# Values estimated by a neural network for real and hypothetical materials

| compound | space group | theory | remark | result |
|---|---|---|---|---|
| P4/mmm FePt(001) on Fm-3m BaTe(100) | - | ML-r2SCAN+rVV10 | this method failed a lab check | interface separation energy 1.30 J m-2 |
| AlFe2SiN | Cmcm | ML-r2SCAN | - | E_form -0.34 eV atom⁻¹ |
| K4Hf2Br3F9 | R-3 | ML-r2SCAN+rVV10 | - | estimated bandgap energy 5.50 eV |
| La17.6Si12.4Al7.5O62.5 glass | - | an ML model of a learned potential | - | density (d) 4.56 g/cc |